Estimates, from a fitted model

# ML-estimated θ_D [K]; ML-estimated modulus of rigidity [GPa]; ML-estimated thermal conductivity [W/mK]; ML-estimated α_L [ppm/K]; ML-estimated highest phonon frequency [wavenumbers]
CsCOSb 140 7.8 1.43 26 1802
Mg4Si6Sb7 280 26.4 8.6 5.6 391
N$_2$V$_3$ (R$\bar{3}$m) 670 141 24.5 8 636
V-Ni compound VNi 450 83 36.9 11 265
Ce$_2$B$_2$Rh$_5$ (R$\bar{3}$m) 270 50 4.04 10 532
ZnSiSb$_2$ 280 33.2 12.8 6.6 354
Ce-Cd-Cu compound CeCdCu$_4$ (F$\bar{4}$3m) 260 38.3 20.9 16 248
vanadium ruthenium oxide VRuO$_4$ 530 75 7.8 7.1 804
Nb-Ga-Al compound Nb$_5$Ga$_2$Al 380 86 14.3 9 375
vanadium oxide V$_3$O 520 93 12.3 9 514
Mn$_6$Te$_3$CHO$_{14}$ 330 28.7 1.51 13 1431
molybdenum silver antimonide Mo$_2$AgSb$_3$ 280 54 5.5 11 250
gold boride AuB 250 50 37.4 12 842
Cr-Ni compound Cr$_{0.62}$Ni$_{0.38}$ 470 86 7.6 12 314
MnSi$_{1.99}$Ge$_{0.01}$O$_5$ 650 73 3.65 7.6 1074
TiSbHf 250 53 15.9 10 265
tantalum platinum phosphide TaPtP 300 85 7.0 8 417
Al$_5$CoCuFeMnRh 470 81 15.0 13 384
cesium barium aluminum fluoride Cs$_2$BaAlF$_7$ 240 16.8 0.84 26 586
Si$_4$NdP$_6$ 410 39.6 3.35 7.7 530
GeRu$_3$Os 350 119 13.5 8.0 267
Ca3NiRhO6 420 54 2.77 13 651
CsSrSb 130 8.3 0.81 24 137
Ba0.02In0.99P0.98S0.01 290 31.7 18.1 5.2 331